Formula  Symmetry  Functional  Largest principal plasma frequency [eV]
LaZr15SnGe12B4  Pm  ML-r2SCAN meta-GGA  3.30
Hf2Si  I4/mcm  ML-r2SCAN meta-GGA  4.83
BaV3Sn5  Cmcm  ML-r2SCAN meta-GGA  1.79
KIrO3  No. 65  ML-r²SCAN+U  3.48
K2Np2PuS6  No. 12  ML-r²SCAN+rVV10  0.53
CaHg3  No. 194  ML-r2SCAN meta-GGA  6.06
CeZn11Ga  No. 12  ML-r2SCAN meta-GGA  5.63
Y4Ga2TeSe  P2/m  ML-r²SCAN+rVV10  3.12
ScHf2Rh  No. 71  ML-r2SCAN meta-GGA  5.22
CaLaNb2Ga4  No. 10  ML-r²SCAN+rVV10  3.67
Au4InTeSb2  I4/mmm  ML-r2SCAN meta-GGA  7.94
Cu9Sn5Pd10Pt6  No. 119  ML-r2SCAN meta-GGA  4.98